Estimated by a model fitted to DFT

At the ML-estimated r2SCAN+rVV10 level, V3Si(100) [Pm-3n] with a SrNb4O6(001) [P4/mmm] overlayer shows an interfacial work of separation of 1.81 J/m2.
According to ML-estimated r2SCAN+rVV10, Fm-3m Pd(111) on Pm-3m ThRh3(111) has an interfacial work of separation of 3.77 J/m2.
According to ML-estimated r2SCAN+rVV10, I4/mmm La2BiO2(103) on P-62m TaN(11-20) has an interfacial work of separation of 1.45 J/m2.
According to ML-estimated r2SCAN+rVV10, P4/nmm InBi(001) on P4/mbm Nb3B2(110) has an interfacial work of separation of 2.48 J/m2.
According to ML-estimated r2SCAN+rVV10, TeO2(101) [P41212] with a TaN(100) [Fm-3m] overlayer (remark: this method failed a lab check: work of separation) has an interfacial work of separation of 2.24 J/m2.
According to ML-estimated r2SCAN+rVV10, RbSmO2(10-14) [R-3m] with a GaN(110) [F-43m] overlayer has an interfacial work of separation of 0.84 J/m2.
At the ML-estimated r2SCAN+rVV10 level, RuTe2(110) [Pa-3] with a NdMg2(110) [Fd-3m] overlayer (remark: this method failed a lab check: work of separation) shows an interfacial work of separation of 2.33 J/m2.
At the ML-estimated r2SCAN+rVV10 level, P-3m1 TiS2(0001) on P63/mmc WSe2(0001) shows an interfacial work of separation of 0.39 J/m2.
According to ML-estimated r2SCAN+rVV10, PbTe(100) [Fm-3m] with a Pt2Si3(0001) [P63/mmc] overlayer (remark: this method failed a lab check: work of separation) has an interfacial work of separation of 1.26 J/m2.
At the ML-estimated r2SCAN+rVV10 level, RuO2(110) [P42/mnm] with a MoSi2(001) [I4/mmm] overlayer shows an interfacial work of separation of 3.59 J/m2.
According to ML-estimated r2SCAN+rVV10, Fe2O3(0001) [R-3c] with a PbS(111) [Fm-3m] overlayer has an interfacial work of separation of 1 J/m2.
At the ML-estimated r2SCAN+rVV10 level, P63/mmc Tc(10-11) on C2/m TaTe2(20-1) shows an interfacial work of separation of 1.75 J/m2.